Estimates, from a fitted model

Columns: ML-estimated average volume per atom [Å³]; ML-estimated polycrystalline Young's modulus [GPa]; ML-estimated bulk modulus [GPa]; ML-estimated total thermal conductivity [W/(m K)]; ML-estimated linear thermal expansion coefficient [×10⁻⁶ K⁻¹]
H12KMo2Na3O14 | 11.3 34.2 23.6 1.3 27
SeB12H10O24 [P21/c] | 9.4 55 30.6 3.0 24
Na0.2Li0.8ZrCuSe3 | 21 58 44.6 1.0 16
GaBH5NCl6O5 | 15.7 17.2 13.7 1.3 29
MgP2Zn2 | 17.8 104 72 3.6 15
Ca2H2O10P2Pb | 11.7 91 80 1.6 11
AgCdS4V [No. 62] | 22 37.3 37.7 1.0 12
CsGdO4Si | 16.3 91 71 1.9 12
AlDyY | 26 78 58 5.8 12
Ho2Mn3Cu9As7 | 15.7 99 91 2.8 16
Zn0.02Ga0.98P0.99S0.01 | 20 132 86 40 5.2
H2Ni3O10SrV2 | 11.0 123 89 2.7 10
Sr2Br2O | 27 41.4 36.6 1.5 21
GeS4SrZn | 24 57 41.8 1.5 13
MnO6Rb2Se2 | 16.5 53 43.3 1.3 24
Ca2Eu5Sb5F [Cmcm] | 31 62 41.5 1.2 17
YPH5CO7 | 10.5 44.6 40.1 1.6 18
B3Cd4O10Sc [No. 8] | 11.5 107 125 2.4 7.6
AuInO8Te2 | 13.2 132 119 4.4 7.1
CuCl1.92F0.08 | 22 23.0 17.3 1.6 23
RbNa5Sr3AlP5 | 25 54 36.2 1.2 21
FH4MgNaO6Se [No. 11] | 10.4 56 39.5 1.3 21
K2HfGe2O7 | 14.7 100 77 2.5 11
HPb0.95Ca0.05BrO | 18.9 27.5 26.7 0.75 24
Cl7FeRe | 25 22.0 14.1 1.6 25
CS4SnTl | 24 23.6 17.1 0.78 19
Ga2Mg2O2Se3 | 19.0 72 55 3.4 11
K3ZnN5O11 | 14.2 31.1 26.4 1.3 30
AsH3MoS7 | 19.8 21.0 14.4 1.8 25
K9Li3Nd3B7S21 | 24 31.8 24.1 1.0 23
MnSc2Sn | 20 109 76 7.1 12
MoNa2S9W2 | 23 31.8 26.6 2.1 18